Calculated results with some random noise added

S on O's site next to Zr on Hf's site in monoclinic HfO2 in P21/c was studied in approximate HSE06, where its complex binding energy (> 0 is attractive) for Fermi level in the middle of the gap equals -0.34 eV.